We used a machine-learned model to estimate what the named method would give for every value below; these are not calculations or measurements. Some random noise has been added.

We consider Au(111) in contact with FeSi-type RhSi(001) across an interface containing 9.2 F atoms per square nanometre (remark: this method has passed no lab check, and failed one on pairs that react), for which the estimated r2SCAN+rVV10 relaxed work of separation (cost per unit area of detaching the film, with the impurity on the more favourable face) is 0.22 J/m2.
The relaxed separation work for Re(0001) deposited over O at a coverage of 1/2 ML on WO3(010) (monoclinic tungsten trioxide structure) (remark: not checked against measurements), according to estimated r2SCAN, is about 0.4 J/m2.
The value we adopt for the estimated r2SCAN+rVV10 relaxed interfacial work of separation of Ir(111) deposited over 9.0e14 N atoms per square centimetre on B-ended TiB2(0001) (aluminium diboride structure) (remark: this method has passed no lab check, and failed one on pairs that react) is 1.9 J/m².
With exchange and correlation described by estimated r2SCAN+rVV10, the relaxed film-substrate work of separation for the Pd(111)/MoB2(10-14) (rhombohedral MoB2 structure) stack with 7.1e14 B atoms per square centimetre between the layers (remark: this method has passed no lab check, and failed one on pairs that react) is about 3.0 J/m2.
With the estimated r2SCAN functional, the relaxed separation work (lower of the values for leaving the impurity on the film or on the substrate) for Os(0001) in contact with Pt-ended PtCoO2(0001) (delafossite structure) across an interface containing N impurities at 1.0e15 cm⁻² (remark: not checked against measurements) works out to 3.6 J/m².
For HfO2(001) (tetragonal zirconia structure) coated with Cd(0001), with 0.42 ML of Cl at the boundary (remark: this method failed a lab check: a work of adhesion's change between two substrates), the estimated r2SCAN+rVV10 relaxed adhesion energy (work per area to split the interface, minimized over which surface keeps the impurity) is 0.6 J/m².
Estimated separation energy per unit area (after relaxation, impurity kept on the side that minimizes the energy) for the CuZn(110)/HfO2(111) (baddeleyite structure) boundary decorated with O at 2.1 atoms per nm² (remark: not checked against measurements) (estimated r2SCAN): 1.0 J/m2.
If you need the work of separation for the Sb(0001)/RuB2(110) (ruthenium diboride structure) interface with H at a dose of 5.3e14 cm^-2 (remark: not checked against measurements), estimated r2SCAN gives 0.49 J/m2.
For the relaxed separation energy per unit area for TaC(001) (rock salt structure) coated with CuAu(101), with Zr impurities at 5.0e14 cm⁻² at the boundary (remark: not checked against measurements), the estimated r2SCAN value is 2.03 J/m².
What does estimated r2SCAN give for the relaxed separation energy per unit area of the interface between Ag(111) and VSi2(11-21) (C40 structure) containing 1.9e14 atoms/cm² of B (remark: not checked against measurements)? 1.9 J/m².
Method: estimated r2SCAN; property: relaxed interfacial work of separation; structure: Rh(001) in contact with AlF3(10-10) (rhombohedral trifluoride structure) across an interface containing 3.3 atoms/nm² of O (remark: not checked against measurements); value: 0.1 J/m2.
Estimated r2SCAN puts the separation energy per unit area (after relaxation, impurity kept on the side that minimizes the energy) for Ir(111)/HfO2(110) (polar orthorhombic hafnia structure) with 1/3 ML of O between film and substrate (remark: not checked against measurements) at 0.61 J/m2.
Here the relaxed work of separation for Al-ended 211 MAX-type Ti2AlC(0001) covered first with 6.9e14 C atoms per square centimetre and then with Co(0001) (remark: not checked against measurements) is given by estimated r2SCAN as 3.58 J/m2.
When Ir(001) in contact with ZnO(10-10) (wurtzite structure) across an interface containing O at 6.0 atoms per nm² (remark: not checked against measurements) is treated with estimated r2SCAN, the relaxed film-substrate work of separation is 0.7 J/m².
The estimated r2SCAN number for the work of separation (relaxed separated slabs minus the joined interface, per unit area, with the impurity on its preferred side) of an interface holding N impurities at 7.7e14 cm⁻² between Ru(0001) and B-ended ZrB2(0001) (aluminium diboride structure) (remark: not checked against measurements) is 2.19 J/m².
Estimated r2SCAN puts the work of separation (relaxed, with the impurity staying on whichever surface gives the lower energy) for a layer of Pd(001) on a substrate of ZrO2(101) (tetragonal zirconia structure) with Cl at 9.9 atoms per nm² sandwiched between them (remark: not checked against measurements) at about 0.2 J/m².
